Approximate values from a learned model (not calculations).

compound, theory, remark, separation work [J/m²]
HfO2(010) [Pbca] covered by face-centered cubic Th(111), ML-r2SCAN+rVV10, this method failed a lab check, 2.44